Approximate values from a learned model for known or invented materials

Within ML-r²SCAN+rVV10, tetragonal CaSbTi2 (#99) is found to have a cohesive energy per atom with spin-orbit coupling (SOC) of 4.18 eV atom⁻¹.
rhombohedral C2Cl9P (#166) was studied in ML-r²SCAN+rVV10, where its cohesive energy per atom with spin-orbit coupling (SOC) equals 3.00 eV atom⁻¹.
Within ML-DFT-r2SCAN, trigonal AgCu3Ga3PdPt9 (#164) is found to have a cohesive energy per atom with spin-orbit coupling (SOC) of 4.65 eV atom⁻¹.
cubic BeTe4Zn3 (#215) was studied in ML-r²SCAN+rVV10, where its cohesive energy per atom with spin-orbit coupling (SOC) equals 2.72 eV atom⁻¹.
Within ML-DFT-r2SCAN, Ti7Zn7Pd8Pt8 (F-43m) is found to have a cohesive energy per atom with spin-orbit coupling (SOC) of 4.64 eV atom⁻¹.
Within ML-DFT-r2SCAN, cubic Ag2Pd (#225) is found to have a cohesive energy per atom with spin-orbit coupling (SOC) of 3.33 eV atom⁻¹.
Within ML-DFT-r2SCAN, tetragonal Au4Mg5Pd (#123) is found to have a cohesive energy per atom with spin-orbit coupling (SOC) of 3.35 eV atom⁻¹.
Within ML-DFT-r2SCAN, hexagonal Co2Ga3Ti3 (#193) is found to have a cohesive energy per atom with spin-orbit coupling (SOC) of 4.38 eV atom⁻¹.
Within ML-DFT-r2SCAN, hexagonal Rh3SrZn2 (#191) is found to have a cohesive energy per atom with spin-orbit coupling (SOC) of 3.80 eV atom⁻¹.
HgAsP (R3m) was studied in ML-r²SCAN+rVV10, where its cohesive energy per atom with spin-orbit coupling (SOC) equals 2.51 eV atom⁻¹.
tetragonal MnSnZn2 (#123) was studied in ML-DFT-r2SCAN, where its cohesive energy per atom with spin-orbit coupling (SOC) equals 2.30 eV atom⁻¹.
Within ML-DFT-r2SCAN, tetragonal GaLa2Pd3 (#123) is found to have a cohesive energy per atom with spin-orbit coupling (SOC) of 4.60 eV atom⁻¹.
La5Al2Sb (I4/mcm) was studied in ML-DFT-r2SCAN, where its cohesive energy per atom with spin-orbit coupling (SOC) equals 4.22 eV atom⁻¹.
Within ML-r²SCAN+rVV10, rhombohedral CuSiSr2 (#160) is found to have a cohesive energy per atom with spin-orbit coupling (SOC) of 3.54 eV atom⁻¹.
orthorhombic Gd4In3Ir6Sc6Si2Sn2 (#26) was studied in ML-DFT-r2SCAN, where its cohesive energy per atom with spin-orbit coupling (SOC) equals 5.29 eV atom⁻¹.
cubic C4TaTi3 (#221) was studied in ML-DFT-r2SCAN, where its cohesive energy per atom with spin-orbit coupling (SOC) equals 7.42 eV atom⁻¹.